LiCu2TaTe4 [P-42m], neutral Te vacancy, Te-rich by ML-r2SCAN+rVV10 → defect formation enthalpy ΔH_f 3.68 eV
amorphous Ga29S30Te18Si23 by ML-r2SCAN with HSE06's shift (remark: a learned potential made the glass; this method failed a lab check) → estimated E_g (Tauc) 1.49 eV
Bi2 Pd9 Pt1 [P6/mmm] by ML-DFT-r2SCAN → formation energy per atom -0.13 eV/atom
kiddcreekite (Cu6SnWS8), point defect Bi_Sn, in the growth that favours it most by ML-r2SCAN with HSE06 band edges (remark: further charges may be stable) → formation energy for E_F in the middle of the band gap 0.68 eV
Cd1 Cs4 F12 Mn1 Pb1 Sr1 [Pc] by ML-r2SCAN+U → effective hole mass 7.3 m₀
PrAgS2 [P21/c] by ML-DFT-r2SCAN → formation energy per atom -1.55 eV/atom
F10 In3 Li1 [Pmma], (In_Li + Li_In) defect complex, charge: 0 by ML-DFT-r2SCAN → formation energy of a close antisite pair 1.35 eV
amorphous Ge0.7Al0.3O1.233N0.411 by ML-r2SCAN+rVV10 (remark: a learned potential made the glass) → formation energy relative to the pure elements -1.72 eV/atom
O14 Pb1 Ru4 Tl3 [Pmmm] by ML-DFT-r2SCAN → estimated VBM–CBM gap 0.00 eV
amorphous HfO2 with a Zr3Ga metal gate by ML-DFT-r2SCAN (remark: a learned potential made the glass; this method failed a lab check) → effective workfunction Φ_eff 3.51 eV
amorphous Y57Al28Ta15 oxynitride with 25% N by ML-DFT-HSE06 (remark: a learned potential made the glass) → estimated band gap including tail states 3.96 eV
amorphous HfO2 with a crystalline Ni3Ru metal gate by ML-DFT-r2SCAN (remark: a learned potential made the glass) → unrelaxed W_sep 1.57 J/m²
LiYSiO4 [Pnma] by ML-DFT-r2SCAN → isotopically pure average lattice thermal conductivity at room temperature (r2SCAN, BTE) 3.13 W m⁻¹ K⁻¹
Ag1 Bi1 Se4 Sn1 [Imma] by ML-DFT-HSE06 → estimated VBM–CBM gap 0.19 eV
Li2CaSi [P-43m], interstitial Li, in the growth that favours it most by ML-r2SCAN with HSE06 band edges (remark: further charges may be stable) → formation energy for E_F in the middle of the band gap 1.35 eV
Al1 Sc7 Ti6 [R-3], (11-20) face by ML-DFT-r2SCAN → γ_surf 1.47 J/m²